Importantly, the ML-estimated unit-cell parameter c of K4TeO5 (I4/m) is 8.47 ångströms.

The ML-estimated lattice constant c of Sm3ZrSb5 [P6_3/mcm] is 3.84 Å at ambient temperature.

Does anyone have the ML-estimated lattice parameter c of Mn2NiGe2 [I4/mmm] handy?
It's 0.487 nm.